1. rhombohedral AlPoTe(0001) (R3̄m): ML-r²SCAN+D4 ionization energy 4.82 eV